# Approximate values from a learned model for materials that may not exist (not calculations)

When the Cr–Ga antisite pair in tetragonal Ga4Co5Cr [P4/mmm] (charge: 0) is calculated with ML-r2SCAN meta-GGA, the formation energy of a close antisite pair is 0.5 eV. When the F–P antisite pair in cubic Ba2PF [Fd-3m] (charge: 0) is calculated with ML-r2SCAN meta-GGA, the formation energy of a close antisite pair is 1.7 eV. We ran ML-r2SCAN meta-GGA on the Ru–Ba antisite pair in tetragonal Ru2BaSb2 [I4/mmm] (charge: 0) and found that its formation energy of a close antisite pair is 5.7 eV. We ran ML-r2SCAN meta-GGA on In and P on each other's sites in In7TcAs4P7 [P63mc] (charge: 0) and found that its formation energy of a close antisite pair is 1.5 eV. When Y and Sb on each other's sites in YSbO4 [P-1] (charge: 0) is calculated with ML-r2SCAN meta-GGA, the formation energy of a close antisite pair is 2.2 eV. When Gd and W on each other's sites in Gd2WO6 [P212121] (charge: 0) is calculated with ML-r2SCAN meta-GGA, the formation energy of a close antisite pair is 3.1 eV. When Cr and Ca on each other's sites in Ca6Cr7O16 [P-4m2] (charge: 0) is calculated with ML-r2SCAN meta-GGA, the formation energy of a close antisite pair is 2.7 eV. When the Te–Mg antisite pair in monoclinic Pd8MgTe2 [C2/m] (charge: 0) is calculated with ML-r2SCAN meta-GGA, the formation energy of a close antisite pair is 1.0 eV.